Estimates, from a fitted model

Columns: ML-estimated elastic constant C11 [gigapascals]; ML-estimated thermal conductivity [W/m·K]
KCaF3: 110, 4.44
Ni5Si2: 280, 20.1
Nb0.7Mo0.3: 300, 66
NbAl2: 260, 25.7
Ta0.83W0.17: 300, 45.1
YAlFe: 130, 7.8
ErCoAl: 150, 12.3
Ce0.92Ho0.08: 29, 7.6
MgPt: 210, 175
Fe0.36Ni0.64: 240, 127
AgKI2: 27, 0.409
Fe0.8015Cd0.1414O: 240, 3.69
CrGaAu2: 130, 20.4
EuRh4Sb12 (Im-3): 160, 2.63
Ge3PtCl16: 17, 1.15
C0.98Ni0.02: 659, 273